Estimates from a network trained on simulations (not simulated directly)

[ML-r2SCAN] Co60Hf19W14Ti7 glass (remark: a learned potential made the glass): density = 12.0 g/cm³
[an ML model of a dielectric-dependent hybrid with spin–orbit coupling] sodium tantalate/LaGa0.5Sc0.5O3 heterojunction on a (001) Sr0.5Ca0.5TiO3 substrate (remark: this method failed a lab check): electron barrier from the first layer into the second = 2.6 eV
[ML-HSE06] Th3CeSe8 in #125: predicted band gap = 1.1 eV
[ML-r2SCAN] Yb4As2O in I4/mmm, neutral Yb vacancy, Yb-rich: formation energy = 1.4 eV
[ML-RPBE] Nb2C(01-11) slab in #164: adsorption energy of H by RPBE = -1.3 eV
[ML-r2SCAN] Mo3Ge2 in #12: formation energy = 0.0 eV per atom
[ML-r2SCAN] La4Y4FeCu3Ag3Ge in Pmc21, Ag and La on each other's sites, charge: 0: energy to exchange two nearby atoms = 1.2 eV
[ML-r²SCAN+D3] Mg9As4Sb20Te67 glass (remark: a learned potential made the glass): formation energy = -0.1 eV/atom
[ML-r²SCAN+rVV10] Si83N14H3 glass (at.%, 2.418 g/cc) (remark: a learned potential made the glass): Young's modulus = 126 GPa
[ML-r2SCAN] SrSi4O9 in #188, at 300 K: isotopically pure lattice thermal conductivity = 5 W/(m K)
[ML-TASK] RaBa4O5 in #166: predicted band gap = 3.5 eV
[ML-r2SCAN] Zn2Sc2MgLuF15 in #2: electronic permittivity = 2.2
[ML-r2SCAN] ThNa3P9 in #164: electronic permittivity by r2SCAN = 7.1
[ML-r2SCAN] NaCr3Co2N4 in P63/mmc, (0001) surface: work function = 2.2 eV
[ML-r2SCAN] Sr2CuIr3 in Fmmm: plasma frequency = 3.3 eV
[ML-r2SCAN] ZrH2 in Fm-3m, (311) surface: surface energy = 1.6 J/m²
[ML-r2SCAN] Co3Sm2Si4 in #63 (remark: 4f levels left out): predicted band gap = 0.0 eV
[ML-r2SCAN] InZrAs(210) slab in #62: work function = 4.0 eV
[ML-r²SCAN+rVV10] amorphous Al49Zr31Hf20 oxynitride with 50% N (remark: a learned potential made the glass): density = 5.6 g/cm³
[ML-HSE06] MnSrNa2I8 in #10: predicted band gap = 0.0 eV
[ML-r²SCAN and r²SCAN+rVV10] Li2SiTe3 in #36: electronic permittivity = 5.9
[ML-r2SCAN] ZnCu3Ca2Ge4 in #115: formation energy = -0.4 eV per atom
[ML-r²SCAN+rVV10] BaBi2O4 in C2/m: bulk modulus = 33 GPa
[ML-r2SCAN] GaMoGe(10-11) slab in #153: surface energy = 1.7 J/m²